1. melt-quenched amorphous Si–Sr–Ca–B–O–N (21.9 at.% Si, 8.8 at.% Sr, 7.2 at.% Ca, 4.2 at.% B, 41.7 at.% O and 16.2 at.% N): ML-r2SCAN+rVV10 (remark: a learned potential made the glass) formation energy E_f -2.56 eV/atom
2. W55Si29P10Zr6 glass: ML-r2SCAN (remark: a learned potential made the glass) formation energy E_f -0.02 eV/atom
3. amorphous In77Zn15Ge8 oxide: ML-r2SCAN+rVV10 (remark: a learned potential made the glass) formation energy E_f -1.75 eV/atom
4. amorphous Ge33Sb12Se55: ML-r2SCAN+rVV10 (remark: a learned potential made the glass) formation energy E_f -0.15 eV/atom
5. melt-quenched amorphous SiCN:H (18 at.% Si, 16 at.% C, 17 at.% N and 49 at.% H, ρ = 2.563 g/cm³): ML-r2SCAN+rVV10 (remark: a learned potential made the glass) formation energy E_f -0.27 eV/atom
6. melt-quenched amorphous Si–Hf–O–N (36.1 at.% Si, 4 at.% Hf, 19.2 at.% O and 40.7 at.% N): ML-r2SCAN+rVV10 (remark: a learned potential made the glass) formation energy E_f -1.66 eV/atom
7. amorphous Sn48Si37Ni15 oxide: ML-r2SCAN+rVV10 (remark: a learned potential made the glass) formation energy E_f -2.16 eV/atom
8. amorphous Sb42Ge33S25: ML-r2SCAN+rVV10 (remark: a learned potential made the glass) formation energy E_f 0.01 eV/atom